Surrogate-model predictions

Compound & Functional & Remark & Work of separation [J/m²] \\
\hline
HfW2(111) [Fd-3m]/GaP(110) [F-43m] & estimated r2SCAN+rVV10 & this method failed a lab check: work of separation & 3.45 \\
AuZn(100) [Pm-3m]/BaNiO3(11-20) [P6_3/mmc] & estimated r2SCAN+rVV10 & this method failed a lab check: work of separation & 1.75 \\